Estimates from a network trained on simulations for materials that may not exist

Q: What does ML-r2SCAN+rVV10 give for triclinic Sn7SbTeH3O4F22 in P-1, No. 2?
A: The estimated min. direct gap is 3.5 eV.

Q: What does ML-HSE06 give for triclinic C12H8MnN6S5 in P-1, No. 2?
A: The estimated min. direct gap is 2.1 eV.

Task: estimate the ML-r2SCAN+U result for tetragonal Cu3Hf2Nb2O12 (copper hafnium niobium oxide) in I-42m, No. 121.
Answer: estimated min. direct gap 2.0 eV

Q: What does ML-HSE06 give for Sr3Ca3CuSi4O15 in P-1?
A: The estimated min. direct gap is 4.3 eV.

Task: estimate the ML-r2SCAN result for Mg5MoH16 in P4/ncc.
Answer: estimated min. direct gap 2.5 eV

Q: What does ML-HSE06 give for trigonal Ga2HfBr6 (gallium hafnium bromide) in P-31m, No. 162?
A: The estimated min. direct gap is 3.0 eV.

Task: estimate the ML-HSE06 result for Li2GaAlO4 in I-4.
Answer: estimated min. direct gap 6.0 eV

Q: What does ML-HSE06 give for tetragonal Sr2Sc2O5 (strontium scandium oxide) in P4_2/nmc, No. 137?
A: The estimated min. direct gap is 4.3 eV.

Task: estimate the ML-HSE06 result for tetragonal ZnSiSn2 in I-42d, No. 122.
Answer: estimated min. direct gap 0.8 eV

Q: What does ML-HSE06 give for orthorhombic BaMnO2 (barium manganese oxide) in Pnma, No. 62?
A: The estimated min. direct gap is 3.0 eV.

Q: What does ML-r2SCANh give for GdCr2W2O3F9 in R32?
A: The estimated min. direct gap is 2.7 eV.

Q: What does ML-HSE06 give for monoclinic PbFeRh2O6 (lead iron rhodium oxide) in C2/c, No. 15?
A: The estimated min. direct gap is 0.8 eV.

Q: What does ML-HSE06 give for triclinic La2GaB3N6 in P-1, No. 2?
A: The estimated min. direct gap is 3.7 eV.

Q: What does ML-r2SCAN give for tetragonal ordered Mg0.2Zn0.8Se in I-4, No. 82?
A: The estimated min. direct gap is 2.1 eV.

Q: What does ML-HSE06 give for triclinic K3Y2InCl12 (potassium yttrium indium chloride) in P-1, No. 2?
A: The estimated min. direct gap is 5.2 eV.

Q: What does ML-r2SCAN+rVV10 give for cubic Sn2(BF4)F3 in P2_13, No. 198?
A: The estimated min. direct gap is 5.2 eV.

Task: estimate the ML-r2SCANh result for Bi3InSi6O18 in P3.
Answer: estimated min. direct gap 4.9 eV

Task: estimate the ML-r2SCAN result for tetragonal K2Cu2CrN4 (potassium copper chromium nitride) in P4_2/mcm, No. 132.
Answer: estimated min. direct gap 0.5 eV

Q: What does ML-r2SCAN give for cubic Cs2RbFeF6 (cesium rubidium iron fluoride) in Fm-3m, No. 225?
A: The estimated min. direct gap is 3.1 eV.

Task: estimate the ML-r2SCAN+rVV10 result for monoclinic C10H17N3O4 in P2_1, No. 4.
Answer: estimated min. direct gap 4.2 eV

Task: estimate the ML-HSE06 result for monoclinic KYCl2S6 in P2_1/c, No. 14.
Answer: estimated min. direct gap 3.4 eV

Q: What does ML-r2SCAN give for orthorhombic RaNa2SiS4 in I222, No. 23?
A: The estimated min. direct gap is 3.5 eV.

Task: estimate the ML-HSE06 result for monoclinic CsNb(TaO4)2 in C2/m, No. 12.
Answer: estimated min. direct gap 4.6 eV

Task: estimate the ML-r2SCAN+U result for MnHfNbO6 in P42nm.
Answer: estimated min. direct gap 1.3 eV